Estimated by a model fitted to DFT

* film of tetragonal Nb4O5(201) on trigonal ZrSe2(0001): ML-predicted r2SCAN+rVV10 (remark: this method failed a lab check: work of separation) W_sep 0.75 J/m2
* Pmmn Cu3Al(001) on Pm-3m TiRe(110): ML-predicted r2SCAN+rVV10 W_sep 4.05 J/m2
* film of cubic Al(111) on cubic Ti3InN(111): ML-predicted r2SCAN+rVV10 W_sep 2.89 J/m2
* film of cubic ScS(100) on tetragonal Ba2ZrO4(001): ML-predicted r2SCAN+rVV10 (remark: this method failed a lab check: work of separation) W_sep 0.58 J/m2
* film of orthorhombic ZnSiN2(010) on tetragonal AgYTe2(001): ML-predicted r2SCAN+rVV10 W_sep 1 J/m2
* film of orthorhombic ZrSi(010) on orthorhombic Gd3GaO6(110): ML-predicted r2SCAN+rVV10 (remark: this method failed a lab check: work of separation) W_sep 0.85 J/m2
* film of hexagonal CuS(0001) on tetragonal Mn3Ga(001): ML-predicted r2SCAN+rVV10 W_sep 3.24 J/m2
* film of trigonal GeO2(10-10) on trigonal GaPO4(10-10): ML-predicted r2SCAN+rVV10 W_sep 1.98 J/m2
* film of cubic NdTe(100) on monoclinic Ba2Bi2O5(100): ML-predicted r2SCAN+rVV10 (remark: this method failed a lab check: work of separation) W_sep 0.87 J/m2
* Imma BaAg2(011) on Fm-3m Co(111): ML-predicted r2SCAN+rVV10 W_sep 1.92 J/m2
* film of orthorhombic YGe3(001) on tetragonal GdVO4(110): ML-predicted r2SCAN+rVV10 (remark: this method failed a lab check: work of separation) W_sep 1.01 J/m2
* film of cubic Au(100) on tetragonal BaWO4(001): ML-predicted r2SCAN+rVV10 (remark: this method failed a lab check: work of separation) W_sep 0.52 J/m2
* film of tetragonal Hf2Ge(112) on cubic AcH2(111): ML-predicted r2SCAN+rVV10 W_sep 1.89 J/m2
* P6/mmm SrPd5(0001) on P4/nmm ThOS(001): ML-predicted r2SCAN+rVV10 (remark: this method failed a lab check: work of separation) W_sep 1.8 J/m2
* film of cubic BaSnO3(110) on cubic LiF(100): ML-predicted r2SCAN+rVV10 W_sep 0.52 J/m2
* film of orthorhombic TiGe2(010) on cubic InAs(100): ML-predicted r2SCAN+rVV10 (remark: this method failed a lab check: work of separation) W_sep 1.56 J/m2
* Pm-3m LaPd3(100) on I4/mmm NbGa3(001): ML-predicted r2SCAN+rVV10 W_sep 3.49 J/m2
* film of tetragonal V3B2(110) on monoclinic ScNbO4(110): ML-predicted r2SCAN+rVV10 (remark: this method failed a lab check: work of separation) W_sep 2.73 J/m2
* film of rhombohedral MoS2(0001) on tetragonal BaTiO3(100): ML-predicted r2SCAN+rVV10 W_sep 0.61 J/m2
* film of tetragonal IrO2(110) on cubic MgSe2(100): ML-predicted r2SCAN+rVV10 (remark: this method failed a lab check: work of separation) W_sep 1.96 J/m2
* film of tetragonal MnPt(101) on cubic CoSi2(110): ML-predicted r2SCAN+rVV10 W_sep 3.54 J/m2
* film of tetragonal BiOI(001) on orthorhombic GeF2(100): ML-predicted r2SCAN+rVV10 W_sep 0.14 J/m2
* Pm-3m BaNbO3(100) on P-3m1 Co2AlSi2(01-11): ML-predicted r2SCAN+rVV10 W_sep 1.65 J/m2
* P63/mmc ScTe(10-10) on F-43m BeTe(111)B: ML-predicted r2SCAN+rVV10 (remark: this method failed a lab check: work of separation) W_sep 0.24 J/m2